At the ML-r²SCAN, quasi-harmonic to first order level, the Sr-Pb compound SrPb₃ in R3̄m shows a r²SCAN orientation-averaged coefficient of linear thermal expansion at 300 K of 22 ppm/K.
According to ML-r²SCAN, quasi-harmonic to first order, the barium ruthenium oxide BaRuO₄ in I4₁/a has a r²SCAN orientation-averaged coefficient of linear thermal expansion at 300 K of 9 ppm/K.
According to ML-r²SCAN, quasi-harmonic to first order, the calcium cobalt silicide CaCoSi₂ in Cmcm has a r²SCAN orientation-averaged coefficient of linear thermal expansion at 300 K of 11 ppm/K.
At the ML-r²SCAN, quasi-harmonic to first order level, the Fe-Cr compound Fe₇Cr in Im3̄m shows a r²SCAN orientation-averaged coefficient of linear thermal expansion at 300 K of 11 ppm/K.
At the ML-r²SCAN, quasi-harmonic to first order level, the Zr-Pd-Ag-Zn compound ZrPdAgZn in F4̄3m shows a r²SCAN orientation-averaged coefficient of linear thermal expansion at 300 K of 15 ppm/K.
According to ML-r²SCAN, quasi-harmonic to first order, AlZnGaO4 in P1 has a r²SCAN orientation-averaged coefficient of linear thermal expansion at 300 K of 4 ppm/K.
According to ML-r²SCAN, quasi-harmonic to first order, the Fe-Rh compound Fe₂Rh₃ in I4/mmm has a r²SCAN orientation-averaged coefficient of linear thermal expansion at 300 K of 10 ppm/K.
According to ML-r²SCAN+rVV10, quasi-harmonic to first order, the sodium germanide NaGe₆ in P6/mmm has a r²SCAN orientation-averaged coefficient of linear thermal expansion at 300 K of 19 ppm/K.